# A fitted model's guesses for possibly hypothetical materials

## C₈H₆Br₂CuN₂ in C2/m, #12
ML-DFT (r2SCAN) results
clamped-ion permittivity ε_∞ computed with the r2SCAN functional: 3.7

## LiNdGeO4 in Pnma
ML-DFT (r2SCAN) results
high-frequency dielectric constant ε_∞: 3.3

## Cu2CdGeTe2S2 in C2
ML-DFT (r2SCAN) results
high-frequency dielectric constant ε_∞: 11

## AlSbO4 in Cmmm
ML-r2SCANh results
high-frequency dielectric constant ε_∞: 3.6

## K6GeI2O4 in P1
ML-DFT (r2SCAN) results
high-frequency dielectric constant ε_∞: 2.7

## silver indium tungsten oxide (AgInW₂O₈) in C2/m, #12
ML-r2SCANh results
high-frequency dielectric constant ε_∞: 4.3

## F6 Ni1 Rb1 Sb1 in P3, #143
ML-r2SCAN+U and HSE06 results
high-frequency dielectric constant ε_∞: 2.4

## Pb2ZnO2I2 in C2/m
ML-HSE06, on the structure from r2SCAN+rVV10 results
electronic contribution to the relative permittivity at the HSE06 level: 5.6

## Zn3SeS2 in Cc
ML-DFT (r2SCAN) results
high-frequency dielectric constant ε_∞: 5.8

## C2 Gd4 In1 O12 Ru1 Se2 in P1̄, #2
ML-hybrid DFT (HSE06) results
high-frequency dielectric constant ε_∞: 4.3

## O6 Sb3 Y1 in P2₁/m, #11
ML-r2SCAN and r2SCAN+rVV10 results
high-frequency dielectric constant ε_∞: 4.9

## DyHfF7 in P21
ML-DFT (r2SCAN) results
clamped-ion permittivity ε_∞ computed with the r2SCAN functional: 2.2